All results below come from a machine-learned surrogate that estimates what the named method would give; none is a calculation or measurement. Some random noise has been added.

When interstitial Co sitting between the ScGe film and the Si(001) surface (remark: an idealized interface) is treated with estimated r2SCAN, the best-site segregation energy (interface minus semiconductor interior) is -1.84 eV.
Within estimated r2SCAN, the interface segregation energy (referenced to the dopant inside the semiconductor, negative if the best interface site attracts it) for one Cu atom in an interstitial position at the boundary between Si(110) and a film of NbGe2 (remark: an idealized interface) comes to -1.8 eV.
The estimated r2SCAN number for the segregation energy (energy change on moving the dopant from inside the semiconductor to its most stable interface site) of the ZrGe2/SiGe(001) interface with the Pd_i defect (remark: an idealized interface) is about -1.59 eV.
Using estimated HSE06, we find that the binding energy (cost of moving the two defects far apart, all species neutral) for the Cl-on-As substitution and Al at a site normally held by B side by side in zinc-blende BAs is 1.4 eV.
The estimated r2SCAN result for the work of separation (relaxed separated slabs minus the joined interface, per unit area, with the impurity on its preferred side) of an interface holding 6.7 atoms/nm² of N between Al3Sc(111) and rutile-type MgF2(110) (remark: not checked against measurements) is 0.8 J/m².
Modelling the In(101)/Al2O3(100) (β-gallia structure) junction incorporating O impurities at 2.3e14 cm⁻² (remark: not checked against measurements) with estimated r2SCAN, one finds that the work of separation after relaxation is 0.5 J/m².
The neutral-state binding energy for Zr on the B sublattice paired with S at an interstitial site at nearest-neighbour distance in BN (F-43m), according to estimated HSE06, is about 4.89 eV.
Estimated HSE06 predicts the association energy (energy released on pairing, with all species neutral) for the nearest-neighbour configuration of the Zr-on-Te substitution and one Zr atom adsorbed on the sheet in monolayer MoTe2 to be about 1.4 eV.
Modelling a defect pair in monolayer WSe2 with a single Se vacancy next to an extra Al atom on the monolayer with estimated HSE06, one finds that the pair stabilization energy (energy saved by combining two neutral defects into a neutral complex) is 2.73 eV.
When the vacancy-centred Si2Se2V cluster in germanium is treated with estimated HSE06, the cluster binding energy (isolated neutral vacancy and dopants minus the neutral cluster) is 4.15 eV.
This section concerns a film of Sn(100) on rock salt-type LiF(001) with 4.2 atoms/nm² of F at the interface (remark: this method failed a lab check: a work of adhesion's change between two substrates), whose work of separation (relaxed, with the impurity staying on whichever surface gives the lower energy) in estimated r2SCAN+rVV10 is 0.36 J/m2.
Note that the estimated r2SCAN+rVV10 relaxed adhesion energy (work per area to split the interface, minimized over which surface keeps the impurity) for Au(001) on rutile-type SiO2(110) with 0.83 ML of Cl where the two meet (remark: this method failed a lab check: a work of adhesion's change between two substrates) is 0.8 J/m2.
